formula & space group & functional & direct absorption at 589 nm [per μm] \\
\hline
C24H28N4O14 & #1 & ML-r²SCAN+rVV10 shifted to the HSE06 gap & 0.0 \\
BeMgGe2P4 & #82 & ML-r²SCAN shifted to the HSE06 gap & 0.2 \\
AgBiSnSe3 & #38 & ML-r²SCAN+rVV10 shifted to the HSE06 gap & 54.3 \\
Li2PbCeS4 & P2/m & ML-r²SCAN shifted to the HSE06 gap & 9.9 \\
HfGe4O10 & #60 & ML-r²SCAN shifted to the HSE06 gap & 0.0 \\
Sr2Ca3In3Bi3B6O23 & #12 & ML-r²SCAN shifted to the HSE06 gap & 0.0 \\
AgCrSnSe3 & Cmcm & ML-r²SCAN shifted to the HSE06 gap & 24.5 \\
TcSeS & F-43m & ML-r²SCAN shifted to the HSE06 gap & 35.2 \\
AuGa5Se8 & #5 & ML-r²SCAN+rVV10 shifted to the HSE06 gap & 4.4 \\
C14Li20FeN10O8 & #2 & ML-r²SCAN+rVV10 shifted to the HSE06 gap & 0.0 \\
CoTiTeO6 & #163 & ML-r²SCAN+U shifted to the HSE06 gap & 0.0 \\
CsNaYCl5 & #15 & ML-r²SCAN+rVV10 shifted to the HSE06 gap & 0.0 \\
K2PrBr5 & #62 & ML-r²SCAN+rVV10 shifted to the HSE06 gap & 0.0 \\
BaAg2SiSeS3 & P1 & ML-r²SCAN shifted to the HSE06 gap & 0.0 \\
Y6CoSi2O14 & #143 & ML-r²SCAN shifted to the HSE06 gap & 0.0 \\
C14H14Ir2Br2N4 & #2 & ML-r²SCAN+rVV10 shifted to the HSE06 gap & 0.0 \\